Estimates, from a fitted model

Table. ML-estimated thermal conductivity [W/(cm K)].
RbCoS2 is 0.030
Mg$_{5}$Sb$_{3}$O$_{12}$ is 0.076
Ge$_{0.6}$Sn$_{0.4}$ is 0.09
In0.4Pd3.6Bi is 0.14
BaCa2GaN3 is 0.021
YMgSb is 0.14
Sn$_{2}$AgAlTe$_{2}$S$_{2}$ is 0.0051
Li$_{16.42}$Si$_{3.8}$P$_{0.2}$ is 0.025
Sn0.96Si0.04GeTe3 is 0.0060
C$_{9}$H$_{7}$NSe$_{2}$ is 0.025
Zn$_{0.43}$Sr$_{0.57}$F$_{2}$ is 0.020
Lu3Fe5O12 is 0.058
Pb4Br6O is 0.0034
BiHf2F11 is 0.011
NbPPd is 0.059
Ca2.99Ho1.01Bi3 is 0.012
Er$_{2}$Ca$_{3}$O$_{5}$Cl$_{2}$ is 0.032
NiHfSb is 0.11
Sn$_{2}$FeTi$_{2}$S$_{7}$ is 0.0075
ErCoSb is 0.023
CoBr (space group F-43m) is 0.035
Cu3TaAs2.55Se1.45 is 0.052
Rb$_{3}$NbI$_{3.1}$Se$_{0.9}$ is 0.0065
Rb$_{5}$GeAs$_{3}$ (space group Pnma) is 0.0069
Na4PbF6 is 0.015
Ru$_{0.97}$Ni$_{0.03}$S$_{1.9}$ is 0.16
GaAgSn2O6 is 0.046
Bi$_{4}$BaTe$_{7}$ (space group P$\bar{3}$m1) is 0.009
Yb$_{1.98}$Ni$_{0.02}$S$_{3}$ is 0.020
SrMgSiO4 is 0.023
Ti5Cd3Ni4O17 is 0.027
Co$_{2}$CdSe$_{4}$ (space group Fd$\bar{3}$m) is 0.023